Estimated by a model fitted to DFT

ML-r²SCAN+rVV10 run on NbRu(101)/Nb5Te4(100) junction finished: W_sep = 1.47 J m-2
ML-r²SCAN+rVV10 run on Ir(111)/hexagonal CuAlO2(11-20) junction (remark: this method failed a lab check: work of separation) finished: W_sep = 1.79 J m-2
ML-r²SCAN+rVV10 run on P63/mmc AuSn(0001) on Cmcm Zr3AlN(001) finished: W_sep = 2.99 J m-2
ML-r²SCAN+rVV10 run on SrO(100)/Mg2V2O7(001) junction finished: W_sep = 0.85 J m-2